Every entry in this file is a machine-learned estimate of what the listed functional would return, not a calculated or measured result. Some random noise has been added.

The table lists the surrogate r2SCAN interface segregation energy for the Mn interstitial at the interface that SiGe(110) forms with SrSi (remark: an idealized interface) as -1.8 eV.
With exchange and correlation described by surrogate r2SCAN, the solute segregation energy (energy with the dopant at its preferred interface site less that with it in the semiconductor) for Zn at a site normally held by Si at the interface between Fe3Si and Si(111) (remark: an idealized interface) is about -1.5 eV.
In surrogate r2SCAN, the segregation energy (best interface site versus semiconductor bulk, negative values favour pile-up) associated with substitutional S on the Si site at the interface between Y (hcp) and Si(110) (remark: an idealized interface) is -2.53 eV.
Checked the surrogate r2SCAN interface segregation energy (referenced to the dopant inside the semiconductor, negative if the best interface site attracts it) for one N atom in an interstitial position at the interface of Pt on Si(001) (remark: an idealized interface) and got about -1.4 eV.
This section concerns Bi on the Si sublattice at the interface of Si(111) with an overlayer of Pd (remark: an idealized interface), whose interface segregation energy in surrogate r2SCAN is -1.6 eV.
With the surrogate r2SCAN functional, the segregation energy (final minus initial energy as the dopant leaves the semiconductor interior for the best interface site) for an extra Ni atom between lattice sites at the interface that Si(001) forms with IrSn (relaxed from COD 1522618) (remark: an idealized interface) works out to about -1.2 eV.
Note on substitutional Te where NbCr2 meets Si(111) (remark: an idealized interface): minimum segregation energy (interface minus semiconductor interior, at the most favourable site) with surrogate r2SCAN is -2.3 eV.
The minimum segregation energy (interface minus semiconductor interior, at the most favourable site) obtained with surrogate r2SCAN for an interface between Er and SiGe(001) containing one Mg atom in place of a host Si atom (remark: an idealized interface) is -1.7 eV.
The predicted segregation energy (dopant energy at the best interface site minus that inside the semiconductor) for a substitutional Se atom at the interface that Si(110) forms with Re (remark: an idealized interface), using surrogate r2SCAN, is about -2.1 eV.
Going by surrogate r2SCAN, the best-site segregation energy (interface minus semiconductor interior) for In occupying one Si site located at the Si(001)/Sb (arsenic type) boundary (remark: an idealized interface) should be -1.3 eV.
In this work, the segregation energy (energy change on moving the dopant from inside the semiconductor to its most stable interface site) for an interstitial Nb atom where CoSi meets Ge(001) (remark: an idealized interface) at the surrogate r2SCAN level is about -3.13 eV.
[surrogate r2SCAN] The best-site segregation energy for one Ru atom in an interstitial position at the interface of Nb3Sn on Si(110) (remark: an idealized interface) is about -3.5 eV.
